# Surrogate-model predictions for possibly hypothetical materials (not first-principles results)

Ce₆S₃PSe₂ [Pmmm, #47] / ML-r²SCAN+rVV10 / shear modulus μ 42.9 GPa
DyNpN₂ [R3̄m, #166] / ML-r²SCAN / shear modulus μ 113 GPa
Sr₄BeAs₂Te₂ [Pccm, #49] / ML-r²SCAN+rVV10 / shear modulus μ 25.3 GPa
ordered Hg₀.₅Zn₀.₅In₂S₄ [C2, #5] / ML-r²SCAN+rVV10 / shear modulus μ 18.4 GPa
ZnTa₂N₄ [Fd3̄m, #227] / ML-r²SCAN / shear modulus μ 123 GPa
Ba₂LaNb₃Cd₄ [Pc, #7] / ML-r²SCAN+rVV10 / shear modulus μ 17.1 GPa
Ba8Ag2In3 [Cmmm] / ML-r²SCAN / shear modulus μ 8.1 GPa
ordered Ba₀.₅Ca₀.₅Se [Pbcm, #57] / ML-r²SCAN+rVV10 / shear modulus μ 26.4 GPa
Ni₆P₂Se [P6̄2m, #189] / ML-r²SCAN+rVV10 / shear modulus μ 50 GPa
Ta₃Ti₆Al₆C₁₃ [P3̄m1, #164] / ML-r²SCAN / shear modulus μ 172 GPa
GdYO3 [Pnma] / ML-r²SCAN+rVV10 / shear modulus μ 67 GPa
ScOsRhGa [F4̄3m, #216] / ML-r²SCAN / shear modulus μ 82 GPa